As4 Cd1 Ge2 Zn1 [I-4] by ML-HSE06, on the structure from r2SCAN -> HSE06 electronic dielectric constant 12.6
calcium cadmium tin oxide CaCdSn<sub>2</sub>O<sub>6</sub> [R3] by ML-r2SCAN -> electronic dielectric permittivity ε<sub>el</sub> (r2SCAN meta-GGA) 4.02
Ba4 Ge1 Se5 [I4] by ML-r2SCAN and r2SCAN+rVV10 -> clamped-ion dielectric permittivity ε(∞) 5.57
Mg10Hg4SnO16 [Imm2] by ML-r2SCAN -> clamped-ion dielectric permittivity ε(∞) 4.35
magnesium iron fluoride MgFeF<sub>4</sub> [P3m1] by ML-HSE06 -> clamped-ion dielectric permittivity ε(∞) 2.10
Ba4 O22 Si4 Ti5 [C2/m] by ML-HSE06, on the structure from r2SCAN -> HSE06 electronic dielectric constant 3.84
palladium barium fluoride PdBaF<sub>6</sub> [Fm-3m] by ML-HSE06 -> clamped-ion dielectric permittivity ε(∞) 2.17
potassium aluminum oxide KAlO<sub>2</sub> [P4<sub>1</sub>2<sub>1</sub>2] by ML-r2SCAN -> clamped-ion dielectric permittivity ε(∞) 2.56
At3 La3 Mo1 O6 [P6<sub>3</sub>/m] by ML-r2SCAN -> clamped-ion dielectric permittivity ε(∞) 5.93
lithium cadmium tin telluride Li<sub>2</sub>CdSnTe<sub>4</sub> [I-42m] by ML-r2SCAN and r2SCAN+rVV10 -> clamped-ion dielectric permittivity ε(∞) 7.00
N1 P1 Th1 Zn1 [R-3m] by ML-r2SCAN -> clamped-ion dielectric permittivity ε(∞) 9.7
bismuth yttrium oxide Bi<sub>11</sub>Y<sub>5</sub>O<sub>24</sub> [C2] by ML-r2SCAN -> clamped-ion dielectric permittivity ε(∞) 5.22
CsFeGe4S10 [I-4] by ML-r2SCAN -> electronic dielectric permittivity ε<sub>el</sub> (r2SCAN meta-GGA) 4.53
Sr8CaZn7S16 [P-1] by ML-r2SCAN -> electronic dielectric permittivity ε<sub>el</sub> (r2SCAN meta-GGA) 4.89
copper nickel tantalum oxide CuNi<sub>7</sub>Ta<sub>16</sub>O<sub>48</sub> [P-1] by ML-HSE06 -> clamped-ion dielectric permittivity ε(∞) 4.64
C<sub>10</sub>H<sub>18</sub>Cl<sub>4</sub>CuN<sub>4</sub> [P-1] by ML-r2SCAN -> electronic dielectric permittivity ε<sub>el</sub> (r2SCAN meta-GGA) 2.92